Surrogate-model predictions

At the estimated HSE level, Mn_i-Fe_i in Si shows a binding energy (positive if they attract) (Fe_i(0) + Mn_i(0) → Fe_i–Mn_i(0)) of 0.57 eV. At the ML-HSE level, La_Ca-Be_Ca in fluorite CaF2 (remark: shallow levels aren't counted) shows a transition level below conduction band (+1/0) of 1.21 eV. At the surrogate HSE level, F_O-Ba_Si in α-quartz SiO2 in P3_221, trigonal (remark: shallow levels aren't counted) shows a transition level above valence band (+1/0) of 1.56 eV. At the ML-estimated HSE level, Y_Mo-Li_Mo in 2H-MoS2 in P6_3/mmc, hexagonal (remark: shallow levels aren't counted) shows a transition level below conduction band (-2/-3) of 0.4 eV. According to estimated HSE, S_P-Be_In in InP has a binding energy (positive if they attract) (Fermi level at the conduction band's bottom) of 0.43 eV. At the ML-estimated HSE level, Sc_Al-C_O in α-Al2O3 (remark: shallow levels aren't counted) shows a transition level above valence band (+6/+4) of 1.01 eV. According to ML-HSE, La_Zr-I_O in baddeleyite (ZrO2) has a binding energy (positive if they attract) (between neutral defects) of 4.79 eV. At the ML-predicted HSE level, Ge_Hf-B_Si in hafnon (HfSiO4) (remark: shallow levels aren't counted) shows a transition level above valence band (0/-1) of 1.29 eV. According to surrogate r²SCAN, interstitial Pd (Pd_i) diffusion in β-Ga2O3 in C2/m, monoclinic (charge state +2) has a migration barrier of 0.78 eV. According to surrogate HSE, Co_i-W_Ga in GaAs (remark: shallow levels aren't counted) has a transition level above valence band (+1/0) of 0.9 eV. According to estimated HSE, Sn_La-Ga_La in hexagonal La2O3 has a binding energy (positive if they attract) (Ga_La(-2) + Sn_La(-3) → Ga_La–Sn_La(-5)) of -0.13 eV. At the estimated HSE level, Li_i-Sn_Sc in bixbyite Sc2O3 shows a binding energy (positive if they attract) (Sn_Sc(+1) + Li_i(+1) → Sn_Sc–Li_i(+2)) of -0.17 eV.